Read every value below as a machine-learned estimate of what the stated method would give, not as a calculation or measurement. Some random noise has been added.

For reference, the ML-estimated HSE06 binding energy Eb (isolated defects minus complex) for neutral pair from neutral constituents for boron in an interstitial position complexed with chromium in an interstitial position in diamond-cubic Ge is about 1.9 eV.
Property: binding energy E_b (positive means attraction) for neutral pair from neutral constituents; system: Ni on Si's site next to vanadium on Ge's site in zinc-blende SiGe (F-43m, an ordered alloy); ML-estimated HSE06 value: 1.97 eV.
Within ML-estimated HSE06, the interstitial detachment energy (cost of moving the added interstitial far from the cluster, all species neutral) for the NV cluster in Si (silicon) after capturing one Mn atom in an interstitial position comes to about 2.8 eV.
Q: What is the ML-estimated HSE06 association energy (neutral defects, positive means attraction) for As on Si's site next to interstitial Zn in zinc-blende SiGe (F-43m, an ordered alloy)? A: 0.4 eV.
In the ML-estimated HSE06 description of a H–Au defect pair (H<sub>i</sub>–Au<sub>Si</sub>) in zinc-blende SiGe (an ordered alloy), the binding energy (positive if they attract) (between neutral defects) is 1.59 eV.
